These calculated values have been blurred a little, so none is exact.

Approximate r2SCAN migration energy (Em) for three-dimensional transport for interstitial He diffusion in fcc Al (Fm-3m): about 0.23 eV.
Note on Ni migration by the interstitial mechanism in YF3 (Pnma, orthorhombic, charge +2, unpaired electrons: 2): barrier to migration in the [0 1 0] direction with approximate HSE06 is 2.3 eV.
We consider H migration by the interstitial mechanism in Si (Fd-3m, diamond-cubic, charge -1), for which the approximate HSE06 migration energy (Em) for three-dimensional transport is about 0.01 eV.
We consider interstitial Al diffusion in zinc-blende BN (F-43m, singly positive) (remark: At the highest saddle the closed shell isn't the lowest electronic state), for which the approximate r2SCAN migration energy (Em) for three-dimensional transport is about 3.85 eV.
Question: For the Ga–vacancy pair moving on the Zr sublattice in monoclinic ZrO2 (P2_1/c, net charge -5) (remark: The guest and the vacancy have formal charges of one sign, so they may repel, and be kept together only by the definition), what is the barrier to migration in the [0 1 0] direction in approximate r2SCAN? Answer: 2.32 eV.
The approximate r2SCAN data give the migration energy (Em) for three-dimensional transport for the Be–vacancy pair moving on the Zn sublattice in zinc-blende ZnTe (F-43m, doubly negative) as 1.36 eV.
The migration energy (Em) for three-dimensional transport that approximate r2SCAN assigns to interstitial Ni diffusion in rock-salt MgO (Fm-3m, doubly positive, unpaired electrons: 2) is about 0.2 eV.
Going by approximate r2SCAN, the barrier to migration in the [0 0 1] direction for interstitial Sb diffusion in β-Ga2O3 (C2/m, net charge +5) (remark: r2SCAN's barrier changed by +0.42 eV from the smaller supercell to the larger, so it may not be converged in the cell's size; In r2SCAN a form with the displaced host atom further from the guest, or the host further rearranged, lies up to 0.7 eV below the lowest compact form; The r2SCAN search in 90 sites also met a path whose top is at only about 1.3 eV) should be about 1.51 eV.
Approximate r2SCAN puts the migration energy (Em) for three-dimensional transport for interstitial S diffusion in rhombohedral TaLiO3 (R3c, doubly positive) at about 0.80 eV.
The approximate r2SCAN functional places the E_mig within the (0 0 1) plane for interstitial vanadium diffusion in bulk 2H-WS2 (P6_3/mmc, doubly positive, unpaired electrons: 3) (remark: r2SCAN's barrier changed by -0.15 eV from the smaller supercell to the larger, so it may not be converged in the cell's size) at 1.17 eV.
